# Neural-network predictions for possibly hypothetical materials

Within ML-r²SCAN with HSE06 band edges, a N-for-O substitution in AlLaO3 (R-3c) (in the growth that favours it most) (remark: further charges may be stable) is found to have a formation energy (EF = Eg/2) of 1.44 eV.

An Au-on-Na antisite defect in AuNa2As (Cmcm) (in the growth that favours it most) was studied in ML-r²SCAN+rVV10 with HSE06 band edges (remark: further charges may be stable), where its formation energy (EF = Eg/2) equals 0.72 eV.

Within ML-r²SCAN+rVV10 with HSE06 band edges, interstitial S in KCuZrS3 (Cmcm) (in the growth that favours it most) (remark: further charges may be stable) is found to have a formation energy (EF = Eg/2) of 1.63 eV.

The Cu interstitial in alpha-W2La2O9 was studied in an ML model of the study of a defect (r²SCAN, against HSE06's band edges, with one trapped carrier's self-interaction removed) (remark: further charges may be stable), where its E_form (mid-gap Fermi level, growth conditions favoring the defect) equals 0.20 eV.

A S vacancy in ordered Sr0.5Ca0.5S2 (P4/nbm) (in the growth that favours it most) was studied in ML-r²SCAN+rVV10 with HSE06 band edges (remark: further charges may be stable), where its formation energy (EF = Eg/2) equals 0.94 eV.

A Sc-for-Y substitution in YAsO4 (I4_1/amd) (in the growth that favours it most) was studied in ML-r²SCAN with HSE06 band edges (remark: further charges may be stable), where its formation energy (EF = Eg/2) equals 0.40 eV.

Within ML-r²SCAN with HSE06 band edges, P on Si's site in GeSiO4 (P3121) (in the growth that favours it most) (remark: further charges may be stable) is found to have a formation energy (EF = Eg/2) of -0.39 eV.

Within ML-r²SCAN with HSE06 band edges, the Mn interstitial in CdS2 (Pa-3) (in the growth that favours it most) (remark: further charges may be stable) is found to have a formation energy (EF = Eg/2) of 1.98 eV.

A S-for-O substitution in NdAsO4 (Fdd2) (in the growth that favours it most) was studied in ML-r²SCAN with HSE06 band edges (remark: further charges may be stable), where its formation energy (EF = Eg/2) equals 2.36 eV.

Within ML-r²SCAN with HSE06 band edges, Al on Zr's site in CaZrO3 (Pm-3m) (in the growth that favours it most) (remark: further charges may be stable) is found to have a formation energy (EF = Eg/2) of 0.13 eV.

Within ML-r²SCAN with HSE06 band edges, a Zr-for-Ca substitution in SnCaO3 (R-3) (in the growth that favours it most) (remark: further charges may be stable) is found to have a formation energy (EF = Eg/2) of -0.57 eV.

F on O's site in RbLi7U2O10 (P1) was studied in an ML model of the study of a defect (r²SCAN, against HSE06's band edges) (remark: further charges may be stable), where its E_form (mid-gap Fermi level, growth conditions favoring the defect) equals 0.00 eV.

The Fe interstitial in Bi4Cu3La3 (I-43d) was studied in an ML model of the study of a defect (r²SCAN+rVV10, against HSE06's band edges) (remark: further charges may be stable), where its E_form (mid-gap Fermi level, growth conditions favoring the defect) equals 2.86 eV.

Within ML-r²SCAN+rVV10 with HSE06 band edges, a Ga-for-Ag substitution in AgYBaSe3 (Cmcm) (in the growth that favours it most) (remark: further charges may be stable) is found to have a formation energy (EF = Eg/2) of 1.18 eV.

The Fe interstitial in NbLuO4 (C2/c) was studied in an ML model of the study of a defect (r²SCAN, against HSE06's band edges, with one trapped carrier's self-interaction removed) (remark: further charges may be stable), where its E_form (mid-gap Fermi level, growth conditions favoring the defect) equals 1.29 eV.

Interstitial H in Cu2BeSnSe4 (I-4) was studied in an ML model of the study of a defect (r²SCAN, against HSE06's band edges) (remark: further charges may be stable), where its E_form (mid-gap Fermi level, growth conditions favoring the defect) equals 1.70 eV.

Within ML-r²SCAN with HSE06 band edges, the O self-interstitial in Hg2B2O5 (P-1) (in the growth that favours it most) (remark: further charges may be stable) is found to have a formation energy (EF = Eg/2) of 1.97 eV.

The P interstitial in InGeSe3 (P-31m) was studied in an ML model of the study of a defect (r²SCAN+rVV10, against HSE06's band edges) (remark: further charges may be stable), where its E_form (mid-gap Fermi level, growth conditions favoring the defect) equals 1.64 eV.

Within ML-r²SCAN with HSE06 band edges, an O-on-Hf antisite defect in Hf12O23 (C2/m) (in the growth that favours it most) (remark: further charges may be stable) is found to have a formation energy (EF = Eg/2) of 1.95 eV.

Within ML-r²SCAN with HSE06 band edges, a Cl-for-O substitution in ZnCO3 (R-3c) (in the growth that favours it most) (remark: further charges may be stable) is found to have a formation energy (EF = Eg/2) of 3.29 eV.

Within ML-r²SCAN with HSE06 band edges, the Fe interstitial in ZrBaF6 (Cmme) (in the growth that favours it most) (remark: further charges may be stable) is found to have a formation energy (EF = Eg/2) of 0.74 eV.

Within ML-r²SCAN with HSE06 band edges, interstitial Y in Y3PdO6 (R-3) (in the growth that favours it most) (remark: further charges may be stable) is found to have a formation energy (EF = Eg/2) of 4.61 eV.

Within an ML model of the study of a defect (r²SCAN, against HSE06's band edges), the H interstitial in ordered CdGeAs0.5P1.5 (C2) (remark: further charges may be stable) is found to have an E_form (mid-gap Fermi level, growth conditions favoring the defect) of 1.34 eV.

A K-for-Ba substitution in Nb4SnBa6O18 (R-3m) (in the growth that favours it most) was studied in ML-r²SCAN with HSE06 band edges (remark: further charges may be stable), where its formation energy (EF = Eg/2) equals -0.08 eV.